Predictions of a model fitted to DFT for known or invented materials (not first-principles results):

| Formula | Space group | Method | States at Fermi level with spin-orbit coupling [per eV per atom] |
|---|---|---|---|
| Mg8Ni2Ir | #12 | ML-DFT (r2SCAN) | 0.40 |
| Sr3Ga3Ni4O | #121 | ML-DFT (r2SCAN) | 0.50 |
| Ca8PdGe2 | C2/m | ML-DFT (r2SCAN) | 0.41 |
| Y2CoGe3 | #8 | ML-DFT (r2SCAN) | 0.52 |